an ML model of a dielectric-dependent hybrid+SOC gives a β-(AlxGa1−x)2O3 (x = 0.625)/β-Al0.5In0.25Ga1.25O3 heterostructure grown on β-Al1.5In0.5O3(−201) (remark: this method failed a lab check) a valence band discontinuity ΔEv (positive if higher in the first layer) of -0.43 eV.

an ML model of a learned potential predicts that amorphous Si28.8Sc10.1O37.9N23.2 has a dens. of 2.92 g/cm³.

ML-r2SCAN predicts that hexagonal Ni3V (P-6m2, No. 187) has a plasma frequency of 3.86 eV.

ML-r²SCAN and r²SCAN+rVV10 gives monoclinic SbPO4 (P21/m, No. 11) an electronic contribution to the dielectric constant of 3.50.

ML-r2SCAN predicts that neutral Va_O in trigonal Ra5Nb4O15 (P-3m1, No. 164) (O-rich) has a formation energy of 5.85 eV.

ML-HSE06 on a learned potential's paths predicts that oxygen diffusing interstitially in rhombohedral YSbO3 (R-3, No. 148) (ion charge: 2, path: the easiest) has an Em of 1.02 eV.

ML-r²SCAN+rVV10 predicts that the (111) monoclinic LiSbS2 surface (C2/c, No. 15) has an E_surf of 0.35 J/m^2.

ML-r²SCAN with HSE06 band edges gives TiAl deposited on GaN(000-1) (remark: this method failed a lab check) an electron Schottky barrier of 0.31 eV.